Within ML-DFT (r2SCAN), strontium aluminum gallium oxide glass (Sr0.52Al0.29Ga0.19O1.24) (remark: a learned potential made the glass) is found to have a predicted band gap (tail states included) of 3.51 eV.
GeAlTaON glass (27.7 at.% Ge, 3.5 at.% Al, 3.5 at.% Ta, 57.5 at.% O and 7.8 at.% N) was studied in ML-DFT (r2SCAN) (remark: a learned potential made the glass), where its predicted band gap (tail states included) equals 3.05 eV.
Within ML-hybrid DFT (HSE06), Te-As-Ge glass (7 at.% As and 3 at.% Ge, balance Te) (remark: a learned potential made the glass) is found to have a predicted bandgap without tail states of 1.14 eV.
silicon tantalum lanthanum oxide glass (Si0.62Ta0.3La0.08O2.11) was studied in ML-hybrid DFT (HSE06) (remark: a learned potential made the glass), where its predicted band gap (tail states included) equals 5.24 eV.